- AgCd2GaSe2Te2 [Cm, #8]: ML-DFT-HSE06 predicted electronic band gap 0.52 eV
- Rb2AgInCl6 [I4/m]: ML-DFT-HSE06 predicted electronic band gap 2.64 eV
- NaCrAs2Se7 [C2, #5]: ML-DFT-HSE06 predicted electronic band gap 1.83 eV
- ordered Ga0.5Al0.5Se0.5S0.5 [P3m1, #156]: ML-DFT-HSE06 predicted electronic band gap 2.16 eV